Machine-learning estimates, not calculations

Crystal & Symmetry & System & Theory & Result \\
\hline
α-quartz SiO2 & - & Si_O-Cu_i pair & ML-HSE06 & binding energy with the Fermi level at the conduction band's bottom 0.75 eV \\
4H-SiC & - & Cl on C's site next to N on C's site & estimated HSE06 & binding energy, neutral complex from neutral partners 1.12 eV \\
alpha-Al2O3 & - & Cl occupying one O site and the Be-on-Al substitution side by side & surrogate HSE06 & defect-pair binding energy for Be_Al(-1) + Cl_O(+1) → Be_Al–Cl_O(0) 1.54 eV \\
rutile TiO2 & - & C on the Ti sublattice adjacent to Al occupying one Ti site & ML-predicted HSE06 & energy lowering upon pairing, Al_Ti(-1) + C_Ti(0) → Al_Ti–C_Ti(-1) 0.26 eV \\
beta-Ga2O3 & - & N on O's site next to Sn on Ga's site & ML-estimated HSE06 & binding energy (positive if they attract) (between neutral defects) 2.48 eV \\
monoclinic ZrO2 & - & Mg_Zr-Na_Zr pair & surrogate HSE06 & binding energy (positive if they attract) (Mg_Zr(-2) + Na_Zr(-1) → Mg_Zr–Na_Zr(-3)) 0.49 eV \\
zincite (ZnO) & - & Hf_Zn-Mg_Zn complex & estimated HSE06 & binding energy (positive if they attract) (Hf_Zn(+2) + Mg_Zn(0) → Hf_Zn–Mg_Zn(+2)) 0.02 eV \\
wurtzite GaN & - & barium substituting for gallium paired with the vanadium interstitial & surrogate hybrid DFT (HSE06) & binding energy (positive if they attract) (Ba_Ga(-1) + vanadium_i(+3) → Ba_Ga–vanadium_i(+2)) 2.04 eV \\
monoclinic HfO2 & - & first-neighbour pair formed by the Li_Hf substitutional defect and substitutional Mg on the Hf site & surrogate HSE06 & complex binding energy, Li_Hf(-1) + Mg_Hf(0) → Li_Hf–Mg_Hf(-1) 1.2 eV \\
bulk 2H-WS2 & - & Ta at a site normally held by W and the Ti_W substitutional defect side by side & surrogate HSE06 & binding energy, neutral complex from neutral partners -0.05 eV \\
zinc-blende InP & - & Te_P substitutional defect adjacent to Sr on the In sublattice & surrogate HSE06 & charge-neutral pair binding energy 1.77 eV \\
wurtzite AlN & P63mc & C in place of one N atom paired with interstitial Na & estimated HSE06 & neutral-state association energy 4.83 eV \\